chalcopyrite MgGeAs$_{2}$(001)/orthorhombic YAlO$_{3}$(001) stack by ML-r2SCAN+rVV10 with HSE06 band edges -> valence band step from YAlO$_{3}$ to MgGeAs$_{2}$ 3.57 eV
fluorite CaF$_{2}$(111)/cubic ZrO$_{2}$(111) stack, lattice match 2 by ML-r2SCAN+rVV10 with HSE06 band edges -> valence band step from ZrO$_{2}$ to CaF$_{2}$ -2.65 eV
C2/m CuNbO3(110) on P63/mmc WSe2(0001) by ML-r2SCAN+rVV10 with HSE06 band edges -> valence band step from WSe$_{2}$ to CuNbO$_{3}$ -1.40 eV
cubic NaCl(100)/orthorhombic InGaN$_{2}$(010) [wurtzite (10-10)] stack, lattice match 2 by ML-r2SCAN+rVV10 with HSE06 band edges -> valence band step from InGaN$_{2}$ to NaCl -2.69 eV